Formula  Symmetry  Method  Remark  Linear pressure coefficient of Eg [meV/GPa]
ZnBi2O(BO3)2  #150  ML-r²SCAN  -  -17
BaCu3Mn4O12  #204  ML-r2SCAN+U  -  11
Sn5H5Se2N9O2  #1  ML-r2SCAN+rVV10  -  -16
BaInAsO  Pmc21  ML-r2SCAN+rVV10  -  39
Fe2GaMoO6  R3  ML-r2SCAN+U  -  -7
NaGaCr2O8  C2/m  ML-r²SCAN  -  8
CaMn3Cr2Sb2O12  #201  ML-r2SCAN+U  -  13
Ba3(BO3)As  #194  ML-r²SCAN  -  -19
Si16H28N2Sr5  #166  ML-r2SCAN+rVV10  -  -52
potassium arsenide (K3As)  #194  ML-r2SCAN+rVV10  -  94
Cd4SnBi2Te2Se6  #12  ML-r2SCAN+rVV10  -  -37
Mg3O2Se  #44  ML-r²SCAN  -  51
BaPr2NiO5  #71  ML-r2SCAN+U  4f levels left out  -38
K2C2O4  P21/c  ML-r²SCAN  -  -34
K2Ti4Cr3SnO16  P-1  ML-r2SCAN+U  -  1
TmAgS2  #113  ML-r2SCAN+rVV10  4f levels left out  -7
carbon disulphide (CS2)  #227  ML-r²SCAN  -  -94
KNiBr3  P63/mmc  ML-r2SCAN+U+rVV10  -  -56
Ba2Ag2TeSF2  #99  ML-r²SCAN  -  58
Sb3AsSe6  R3  ML-r²SCAN  -  -4
Rb3Tl4Br7  #65  ML-r2SCAN+rVV10  -  -113
SmPaO4  #15  ML-r²SCAN  4f levels left out  4
Al2Te2S  #109  ML-r2SCAN+rVV10  -  -109